{"formula": "ZnO(000-1) with a ZrNi2Ga overlayer", "xc": "ML-r²SCAN", "interfacial energy γ [J m-2]": -2.47}
{"formula": "AlGaAs2(001) with a Cr3Si overlayer", "xc": "ML-r²SCAN", "interfacial energy γ [J m-2]": 2.13}